ML-r2SCAN+U, with HSE06's ε∞ predicts that tetragonal Ba3SrZr4O11Te (P4/nmm) has a static εr of 39. ML-DFT (r2SCAN) gives HgGa2O4 (Pnma) a static εr of 16. ML-DFT (r2SCAN) predicts that rhombohedral Be6ZnC2N2 (R-3m) has a static εr of 17. ML-PBEsol+U predicts that triclinic CrTi2O7 (P-1) has a static εr of 34. ML-hybrid DFT (HSE06) gives V2Ni3Ag6Bi2O14 (P43212) a static εr of 15. ML-DFT (r2SCAN) gives monoclinic RbInP2S7 (C2) a static εr of 9. ML-DFT (r2SCAN) predicts that Sn4S5 (C2/m) has a static εr of 46. ML-DFT (r2SCAN) predicts that antifluorite beryllium carbide has a static εr of 14. ML-r2SCAN and r2SCAN+rVV10 gives hexagonal manganese telluride (P63/mmc) a static εr of 22. ML-r2SCAN+U and HSE06 gives monoclinic CaTi3O5 (P21/m) a static εr of 20. ML-r2SCAN and r2SCAN+rVV10 predicts that Ba2ZrTe4 (P21/m) has a static εr of 12. ML-hybrid DFT (HSE06) predicts that Ba6Gd4Al2O15 (C2/c) has a static εr of 23. ML-r2SCAN and r2SCAN+rVV10 gives AgPH2Se2 (C2/m) a static εr of 8. ML-DFT (r2SCAN) gives orthorhombic scandium oxyorthosilicate (Pnnm) a static εr of 10. ML-DFT (r2SCAN) predicts that hexagonal Rb2ThBr6 (P-62m) has a static εr of 8. ML-DFT (r2SCAN) gives hexagonal LiAtO3 (P63) a static εr of 13. ML-r2SCAN and r2SCAN+rVV10 gives triclinic LiTl(IO3)4 (P-1) a static εr of 14. ML-PBEsol+U gives rhombohedral K2Eu(CO3)2 (R-3m) a static εr of 9. ML-DFT (r2SCAN) predicts that trigonal Li2MgSnNb2W3O18 (P3) has a static εr of 27. ML-r2SCANh gives tetragonal ordered Hg0.25Zn0.75SiAs2 (P-4) a static εr of 13. ML-DFT (r2SCAN) predicts that triclinic Ra2YTaO6 (P1) has a static εr of 35. ML-r2SCAN+U and HSE06 gives Fe3Ni5O8 (R-3m) a static εr of 13. ML-DFT (r2SCAN) gives B2O2S (R3m) a static εr of 4.6. ML-DFT (r2SCAN) gives cubic Au3MgScSe4 (P-43m) a static εr of 13.